Surrogate-model predictions

orthorhombic ScGe$_{2}$ (021)/L12 VRh$_{3}$ (110) interface | ML-r²SCAN+rVV10 | interfacial work of separation 4.4 J m-2
hexagonal WN (0001)/tetragonal YB$_{4}$ (001) interface | ML-r²SCAN+rVV10 | interfacial work of separation 4.7 J m-2
body-centered cubic Mo (100)/hexagonal MoP (0001) interface | ML-r²SCAN+rVV10 | interfacial work of separation 5.4 J m-2
orthorhombic MoGe$_{2}$ (001)/C54 RuAl$_{2}$ (111) interface | ML-r²SCAN+rVV10 (remark: this method failed a lab check: work of separation) | interfacial work of separation 3 J m-2